Estimated by a model fitted to DFT

We ran ML-HSE06 on the As_C-Cl_i pair in 4H-SiC (remark: shallow levels aren't counted) and found that its ε(+2/0) − E_V is 1.88 eV.
When mobile interstitial Te in the +2 charge state in GaAs (space group F-43m) (zinc-blende) is calculated with ML-estimated r2SCAN, the long-range migration barrier is 1.19 eV.
When In on interstitial sites carrying total charge +1 in HfO2 (monoclinic) is calculated with ML-predicted r2SCAN, the migration barrier is 2.2 eV.
When P on O moving with a neighbouring V_O [-1] in hafnon, HfSiO4 is calculated with estimated r2SCAN, the hopping barrier for long-range diffusion is 4.04 eV.
When substitutional Ag on the Ga sublattice paired with C in place of one N atom in wurtzite GaN is calculated with ML-predicted HSE06 (remark: shallow levels aren't counted), the E(-2/-3) − E_VBM is 3.06 eV.
When the In vacancy directly beside a single C interstitial in zinc-blende InP is calculated with surrogate HSE06, the binding energy of the 0 complex is 3.22 eV.
We ran ML-predicted HSE06 on Se substituting for P and the Ga_i defect side by side in 3C-GaP and found that its charge-neutral pair binding energy is 1.03 eV.
When a nearest-neighbor pair of Fe on the Zr site and a B atom occupying a Hf site in HfZrO4 (space group Pc) (an ordered alloy) is calculated with surrogate HSE06 (remark: shallow levels aren't counted), the -1/-2 level, VBM-referenced is 1.54 eV.